Learned estimates of DFT results for real and hypothetical materials.

With ML-r2SCAN+rVV10, we obtain for Sr8Sb5At (space group I-4) an average electron effective mass of 0.7 m_e.